Neural-network predictions (not first-principles results)

B2S3 in C2/m, interstitial H / an ML model of the study of a defect (r2SCAN+rVV10, against HSE06's band edges) (remark: further charges may be stable) / defect formation enthalpy at mid-gap EF under the growth conditions most favourable to the defect: 1.59 eV